These calculated values have been blurred a little, so none is exact

Task: estimate the approximate HSE06 result for Sr on Hf's site next to Ta on Hf's site in HfZrO4 in Pc (an ordered alloy) (remark: the host may rearrange around Sr_Hf–Ta_Hf(+2); the host may rearrange around Sr_Hf(+1)).
Answer: energy gain upon Sr_Hf(+1) + Ta_Hf(+1) → Sr_Hf–Ta_Hf(+2) 0.02 eV

Q: What does approximate HSE06 give for Sc occupying one Zr site and C on the O sublattice on neighbouring sites in m-ZrO2?
A: The binding energy in the neutral charge state is 2.98 eV.

Q: What does approximate HSE06 give for In on Hf's site next to Sc on Hf's site in monoclinic HfO2?
A: The charge transition level (0/-1) below the conduction band minimum is 5.23 eV.

Q: What does approximate HSE06 give for the Al_Si-V_Si complex in 4H-SiC (remark: Al_Si–v_Si(-1) can rearrange into a lower defect; Al_Si–v_Si can rearrange into a lower defect)?
A: The -1/-2 level, VBM-referenced is 2.04 eV.

Q: What does approximate HSE06 give for the In-on-Si substitution with the Zn-on-Si substitution as its nearest neighbour in silicon?
A: The 0/-1 ionization level above the VBM is 0.07 eV.

Task: estimate the approximate HSE06 result for Ga on Al's site next to Zn on Al's site in α-Al2O3.
Answer: pair binding energy (Ga_Al(0) + Zn_Al(+1) → Ga_Al–Zn_Al(+1)) -0.27 eV

Task: estimate the approximate HSE06 result for a nearest-neighbor pair of Y on the Al site and O in place of one N atom in 2H-AlN.
Answer: neutral complex dissociation energy 0.73 eV